Machine-learning estimates, not calculations

rhombohedral CaCO3(10-11)/α-CdP2(110) by estimated r²SCAN+rVV10 -> work of separation W_sep 0.77 J/m²
R-3m PdCoO2(01-12) on Cmc21 BaMgF4(010) by estimated r²SCAN+rVV10 (remark: this method failed a lab check: work of separation) -> work of separation W_sep 0.67 J/m²
hexagonal Ta3AlC2(0001)/monoclinic LaVO4(010) by estimated r²SCAN+rVV10 (remark: this method failed a lab check: work of separation) -> work of separation W_sep 1.95 J/m²
Pnma IrGe(001) on Fm-3m MgO(100) by estimated r²SCAN+rVV10 (remark: this method failed a lab check: work of separation) -> work of separation W_sep 0.91 J/m²
cubic MgAu(100)/tetragonal W5Si3(100) by estimated r²SCAN+rVV10 -> work of separation W_sep 2.4 J/m²
Im-3m Nb(100) on I41/a SrMoO4(112) by estimated r²SCAN+rVV10 (remark: this method failed a lab check: work of separation) -> work of separation W_sep 2.29 J/m²
CoAl(110) in contact with Mo2C(101) by estimated r²SCAN+rVV10 (remark: this method has passed no lab check, and failed one on pairs that react) -> work of separation W_sep 3.74 J/m²
cubic FeNi3(111)/cubic ScAl3(111) by estimated r²SCAN+rVV10 -> work of separation W_sep 3.8 J/m²
anti-ThCr2Si2-type La2BiO2(103)/cubic Ge(110) by estimated r²SCAN+rVV10 (remark: this method failed a lab check: work of separation) -> work of separation W_sep 1.23 J/m²
hexagonal NbN(10-12)/cubic Ge(100) by estimated r²SCAN+rVV10 (remark: this method failed a lab check: work of separation) -> work of separation W_sep 2.68 J/m²
Cmcm TlI(001) on Pca21 HfO2(110) by estimated r²SCAN+rVV10 -> work of separation W_sep 0.72 J/m²
Fm-3m Cs2TeCl6(110) on Fm-3m KI(110) by estimated r²SCAN+rVV10 -> work of separation W_sep 0.28 J/m²
Pm-3m LuMg(100) on P63/mmc NiSb(10-10) by estimated r²SCAN+rVV10 -> work of separation W_sep 2.58 J/m²
cubic LaRu2(111)/D03 Fe3Si(100) by estimated r²SCAN+rVV10 -> work of separation W_sep 3.11 J/m²
P63/mmc Hf(0001) on Im-3m Ta(100) by estimated r²SCAN+rVV10 -> work of separation W_sep 4.04 J/m²
Im-3m Fe(110) on P42/mnm IrO2(100) by estimated r²SCAN+rVV10 -> work of separation W_sep 3.73 J/m²
tetragonal Hf3Ge(100)/CsCl-type LiTl(100) by estimated r²SCAN+rVV10 -> work of separation W_sep 2.13 J/m²
rhombohedral CaSnF6(11-20)/cubic BaZrO3(100) by estimated r²SCAN+rVV10 -> work of separation W_sep 0.76 J/m²
I4/mcm Zr2Si(101) on Fd-3m LaNi2(100) by estimated r²SCAN+rVV10 -> work of separation W_sep 3.08 J/m²
tetragonal Nb4N5(100)/tetragonal Mo2B(101) by estimated r²SCAN+rVV10 -> work of separation W_sep 3.22 J/m²
monoclinic Ni3Sn4(100)/tetragonal Sn(100) by estimated r²SCAN+rVV10 -> work of separation W_sep 2.05 J/m²
Fm-3m PbTe(100) on P-1 HfZrO4(001) [baddeleyite (001)] by estimated r²SCAN+rVV10 -> work of separation W_sep 0.56 J/m²
I4/mcm CoSn2(110) on Fm-3m Fe3Al(111) by estimated r²SCAN+rVV10 -> work of separation W_sep 3.52 J/m²
hexagonal Sc5Si3(0001)/fcc Pd(110) by estimated r²SCAN+rVV10 -> work of separation W_sep 5.1 J/m²